Estimated by a model fitted to DFT

Q: What does surrogate r2SCAN+rVV10 give for YPt2(100)/Ba3TiS5(001) (remark: this method failed a lab check: work of separation)?
A: The work of separation W_sep is 1.21 J m-2.

Task: estimate the surrogate r2SCAN+rVV10 result for R-3m As(0001) on P21/m ZrSe3(001) (remark: this method failed a lab check: work of separation).
Answer: work of separation W_sep 0.27 J m-2

Q: What does surrogate r2SCAN+rVV10 give for ZrN(100)/ZnF2(100) (remark: this method failed a lab check: work of separation)?
A: The work of separation W_sep is 1.88 J m-2.

Task: estimate the surrogate r2SCAN+rVV10 result for VP(10-10)/SrSe(100) (remark: this method failed a lab check: work of separation).
Answer: work of separation W_sep 0.42 J m-2

Task: estimate the surrogate r2SCAN+rVV10 result for P21/m HfSe3(101) on P-3m1 Er2O2Se(0001).
Answer: work of separation W_sep 0.46 J m-2

Task: estimate the surrogate r2SCAN+rVV10 result for tetragonal MoO2(001)/Si2CN4(100) (remark: this method failed a lab check: work of separation).
Answer: work of separation W_sep 1.51 J m-2

Task: estimate the surrogate r2SCAN+rVV10 result for TmIn3(110)/LaBi(100).
Answer: work of separation W_sep 1.18 J m-2

Q: What does surrogate r2SCAN+rVV10 give for IrO2(110)/Rb2SnCl6(100) (remark: this method failed a lab check: work of separation)?
A: The work of separation W_sep is 0.61 J m-2.

Task: estimate the surrogate r2SCAN+rVV10 result for P-3m1 Cs2PtC2(11-20) on P3221 SiO2(10-10).
Answer: work of separation W_sep 1.34 J m-2

Task: estimate the surrogate r2SCAN+rVV10 result for Fm-3m SrSe(100) on Immm Rb2PtS2(001).
Answer: work of separation W_sep 0.27 J m-2

Task: estimate the surrogate r2SCAN+rVV10 result for KF(100)/ScPtSb(110).
Answer: work of separation W_sep 0.61 J m-2

Q: What does surrogate r2SCAN+rVV10 give for VB(101) (CrB type) with a Ni(111) overlayer (remark: this method has passed no lab check, and failed one on pairs that react)?
A: The work of separation W_sep is 4.37 J m-2.

Task: estimate the surrogate r2SCAN+rVV10 result for In(101) on Si3N4(0001) (β-silicon nitride structure) (remark: this method failed its lab check).
Answer: work of separation W_sep 0.93 J m-2

Q: What does surrogate r2SCAN+rVV10 give for Cmc21 MoP2(021) on R-3m TlBiS2(10-11) (remark: this method failed a lab check: work of separation)?
A: The work of separation W_sep is 0.99 J m-2.

Task: estimate the surrogate r2SCAN+rVV10 result for Mo(111)/NdHg(111).
Answer: work of separation W_sep 3.22 J m-2

Q: What does surrogate r2SCAN+rVV10 give for VIr3(110)/CdP2(100) (remark: this method failed a lab check: work of separation)?
A: The work of separation W_sep is 2.78 J m-2.

Q: What does surrogate r2SCAN+rVV10 give for ThTe(110)/RbBr(110) (remark: this method failed a lab check: work of separation)?
A: The work of separation W_sep is 0.56 J m-2.

Q: What does surrogate r2SCAN+rVV10 give for Ti2O(0001)/HfSi(210)?
A: The work of separation W_sep is 3.67 J m-2.

Task: estimate the surrogate r2SCAN+rVV10 result for Im-3m V(100) on I4/mcm Ta2B(101).
Answer: work of separation W_sep 5.26 J m-2

Q: What does surrogate r2SCAN+rVV10 give for LaZn5(10-10)/TbMg(100)?
A: The work of separation W_sep is 2.53 J m-2.

Task: estimate the surrogate r2SCAN+rVV10 result for HfN(110) (rock salt type) with a Sb(0001) overlayer (remark: this method has passed no lab check, and failed one on pairs that react).
Answer: work of separation W_sep 1.55 J m-2

Q: What does surrogate r2SCAN+rVV10 give for FeAl6(100)/monoclinic Ga2O3(100) (remark: this method failed a lab check: work of separation)?
A: The work of separation W_sep is 1.04 J m-2.

Q: What does surrogate r2SCAN+rVV10 give for R-3m SrCN2(01-12) on I-42d AgAlS2(101)?
A: The work of separation W_sep is 0.77 J m-2.

Task: estimate the surrogate r2SCAN+rVV10 result for Ti2AlC(0001)/NiAs(10-11).
Answer: work of separation W_sep 4.48 J m-2